Q: What does ML-r2SCAN+rVV10 with HSE06 band edges give for Ir(111) on BP(110) (zinc blende structure)?
A: The Ec − EF at the interface is 1.44 eV.

Q: What does ML-r²SCAN give for amorphous Al88Sb12 oxynitride with 24% N (remark: a learned potential made the glass)?
A: The formation energy E_f is -2.45 eV atom⁻¹.

Task: estimate the ML-r2SCAN+rVV10 result for the (0001) face of Mg5CBi2 in P-3m1.
Answer: work function Φ 4.13 eV

Task: estimate the ML model of a dielectric-dependent hybrid with spin–orbit coupling result for the LaAl0.75Sc0.25O3–BiGa0.25Sc0.75O3 heterointerface on a (001) AgNbO3 substrate (remark: this method failed a lab check).
Answer: CBM of BiGa0.25Sc0.75O3 relative to LaAl0.75Sc0.25O3 -1.48 eV

Task: estimate the ML-r²SCAN result for the (101) face of tantalum germanide (Ta5Ge) in C2/m.
Answer: γ_surf 2.40 J/m^2

Q: What does ML-HSE give for strontium lead chromium oxide (SrPb2Cr2O9) in Cmc21?
A: The predicted bandgap is 3.03 eV.

Task: estimate the ML model of a learned potential result for non-crystalline Mg0.5Si0.4Sc0.1OxNy (N/(N+O) = 0.27).
Answer: specific mass 2.93 g/cm^3

Task: estimate the ML-HSE result for a Sn atom occupying a Ga lattice site in GaZnAsS in R3m (remark: further charges may be stable).
Answer: (+1/0) thermodynamic transition level above the valence band edge 1.82 eV

Task: estimate the ML-r2SCAN with HSE06 band edges result for a N atom occupying an O lattice site in Ag10Si4O13 in P-1 (remark: further charges may be stable).
Answer: (+1/0) thermodynamic transition level above the valence band edge 0.11 eV

Q: What does ML-r²SCAN give for the (100) surface of NdB3O6 in P4mm (remark: 4f levels left out)?
A: The ionization energy is 6.83 eV.

Task: estimate the ML model of a dielectric-dependent hybrid with spin–orbit coupling result for the β-(Al0.375Ga0.625)2O3–β-Al1.5In0.25Ga0.25O3 heterointerface on a (010) β-Al0.25In0.25Ga1.5O3 substrate (remark: this method failed a lab check).
Answer: VBM of β-Al0.75Ga1.25O3 relative to β-Al1.5In0.25Ga0.25O3 0.23 eV

Q: What does ML-r²SCAN give for Ag2GaIn3As2Se4 in I-4m2 (absolute temperature 300 K)?
A: The lattice thermal conductivity without isotope scattering is 1.03 W m⁻¹ K⁻¹.

Q: What does ML-GGA-PBEsol give for intermetallic Sc2Mg2Cu in I4/mmm?
A: The predicted bandgap is 0.00 eV.

Task: estimate the ML-r2SCAN+rVV10 result for non-crystalline Hf0.51Al0.23Si0.17Zr0.09OxNy (N/(N+O) = 0.19) (remark: a learned potential made the glass).
Answer: gravimetric density 6.92 g/cm^3

Q: What does ML-r²SCAN give for gallium aluminum boride (GaAl2B28) in P1 (remark: without LO-TO splitting)?
A: The maximum zone-center phonon frequency (no LO-TO splitting) is 1075 cm⁻¹.

Task: estimate the ML-HSE result for strontium thorium fluoride (Sr2ThF8) in I4/mmm.
Answer: predicted bandgap 9.22 eV

Q: What does ML-r²SCAN give for the a-ZrO2/Al3Re interface (remark: a learned potential made the glass)?
A: The unrelaxed work of separation is 2.19 J/m^2.

Task: estimate the ML-r²SCAN result for Co3Fe4Zn6ScZr2 in P4.
Answer: compression modulus 119 GPa

Task: estimate the ML-r2SCAN on a learned potential's paths result for H_i diffusion in lithium hexahydroxostannate in P-31m (ion charge: 2, path: the easiest).
Answer: migration barrier Em 0.43 eV

Task: estimate the ML-HSEsol result for silver gold chloride (AgAu4Cl5) in C2221.
Answer: ε_inf 4.15

Q: What does ML-r²SCAN give for a TaSi2/4H-SiC(0001) Schottky contact?
A: The specific interface energy γi is 2.58 J/m^2.

Task: estimate the ML-r2SCAN+rVV10 with HSE06 band edges result for Fm-3m YH2(110) on F-43m ZnS(110), fit 2 (remark: this method failed a lab check).
Answer: Ec − EF at the interface 0.97 eV

Q: What does ML-r²SCAN give for the (105) face of zirconium rhodium platinum boride (Zr2Rh5PtB) in I4mm?
A: The work function Φ is 4.45 eV.

Task: estimate the ML-r2SCAN+rVV10 result for non-crystalline C0.42H0.28N0.19Si0.11 (ρ = 2.322 g/cm³) (remark: a learned potential made the glass).
Answer: Young's modulus of elasticity 170 GPa